formula & symmetry & case & theory & remark & result \\
\hline
cubic Hf3Zr3O2 & I-43m, No. 217 & - & ML-r2SCAN & without LO-TO splitting & highest zone-center phonon 460 cm⁻¹ \\
non-crystalline Mg64Ti10Zr26 & - & - & ML-r2SCAN & a learned potential made the glass & density 3.24 g/cm³ \\
hexagonal V2Mn3O8 & P6_3mc, No. 186 & - & ML-r2SCAN+U & - & bulk modulus 120 GPa \\
film of potassium(110) on alumina(11−20) (corundum type) & - & - & ML-r2SCAN+rVV10 & this method failed a lab check & work of separation 0.59 J/m² \\
monoclinic Ca2TiTeO6 & P2/c, No. 13 & - & ML-HSE06 & - & predicted band gap 3.37 eV \\
triclinic Ca3B3SbSi2O14 & P-1, No. 2 & Ag in an interstitial position & an ML model of the study of a defect (r2SCAN, against HSE06's band edges) & further charges may be stable & defect's formation energy in mid-gap, under the growth that favours it 3.77 eV \\
β-Al0.5In0.25Ga1.25O3/β-In0.5Al0.5GaO3 interface grown on β-Ga2O3(−201) & - & - & an ML model of a dielectric-dependent hybrid + SOC & this method failed a lab check & electron barrier from the first layer into the second -0.17 eV \\
Cu2FeLiO4 & P2/m & temperature: 300 & ML-r2SCAN & - & mean lattice thermal conductivity with one isotope of each element at 300 K by the Boltzmann equation in r2SCAN 10.9 W/(m K) \\
film of cerium(111) on carbon(111) (diamond type) & - & - & ML-r2SCAN+rVV10 with HSE06 band edges & - & electron barrier 3.86 eV \\
Ir2HfGa & P4/mmm & (113) surface & ML-r2SCAN & - & work function 4.41 eV \\
tetragonal Ag3MnS4(114) surface & I-42m, No. 121 & - & ML-r2SCAN & - & work function 5.94 eV \\
orthorhombic Cu3Sn(001)/cubic gallium antimonide (110) interface & - & - & ML-r2SCAN+rVV10 with HSE06 band edges & this method failed a lab check & electron barrier 0.47 eV \\
glassy Ba32Se23Si45 & - & - & ML-r2SCAN & a learned potential made the glass & static dielectric constant 15.3 \\
trigonal Cu6Zn2Al & P-3m1, No. 164 & - & ML-r2SCAN & - & formation energy -0.09 eV per atom \\
monoclinic Sr24Si7O36(SeO4) & P2, No. 3 & - & ML-r2SCAN & - & hole mass 19.3 m_e \\
monoclinic Sr2HfMoO6 & P2_1/c, No. 14 & - & ML-r2SCAN+U and HSE06 & - & electronic permittivity 4.70 \\
non-crystalline Cu49Mg51 (density 1.650 g/cm³) & - & - & ML-r2SCAN+rVV10 & a learned potential made the glass & formation energy 0.10 eV/atom \\
cubic Y4MgIr(111) surface & F-43m, No. 216 & - & ML-r2SCAN & - & work function 3.21 eV \\
rhombohedral Ba5In2Se6(10-17) surface & R-3m, No. 166 & - & ML-r2SCAN & - & surface energy 0.33 J/m² \\
monoclinic AgCrP2O7 & P2_1/c, No. 14 & - & ML-r2SCAN+U & - & hole mass 10.2 m_e \\
glassy Si0.97Ca0.03O1.97 & - & - & ML-r2SCAN & a learned potential made the glass & static dielectric constant 4.07 \\
tetragonal Re12O32Br & I4/mmm, No. 139 & - & ML-r2SCAN & - & predicted band gap 0.00 eV \\
Ti-doped Ni at 450 K & - & - & ML-r2SCAN & - & free energy of segregation to grain boundaries -0.42 eV \\
monolayer SnS2 on Ta2Se & - & - & ML-r2SCAN+rVV10 & - & unrelaxed work of separation 0.38 J/m² \\
orthorhombic SnSb2O7 & Pnna, No. 52 & interstitial Sn & ML-r2SCAN with HSE06 band edges & further charges may be stable & transition level above valence band (0/-1) 3.08 eV \\
film of copper(001) on zirconia(001) (tetragonal zirconia type) & - & - & ML-r2SCAN+rVV10 with HSE06 band edges & - & electron barrier 1.12 eV \\
chalcopyrite BeSnN2 & - & Al substitutional on Sn & ML-r2SCAN with HSE06 band edges & further charges may be stable & transition level above valence band (0/-1) 0.29 eV \\
P63mc BeO(10-10) on Pnma CaSc2O4(001), fit 2 & - & - & ML-r2SCAN+rVV10 & this method failed a lab check & work of separation 1.39 J/m² \\
tetragonal Li2MgNb(102) surface & P4/mmm, No. 123 & - & ML-PBEsol & - & work function 3.55 eV \\
triclinic Li2Ni5O9 & P1, No. 1 & Mg substitutional on Ni & ML-r2SCAN with HSE06 band edges & further charges may be stable & transition level above valence band (0/-1) 1.09 eV \\
orthorhombic P2Si(113) surface & Cmcm, No. 63 & - & ML-PBEsol & - & work function 4.94 eV \\
In0.9375Ga0.0625As0.9375Sb0.0625/Mg0.375Hg0.625Se interface grown on GaAs0.3125Sb0.6875(001) & - & - & ML-HSE06 + SOC & this method failed a lab check & electron barrier from the first layer into the second -0.04 eV \\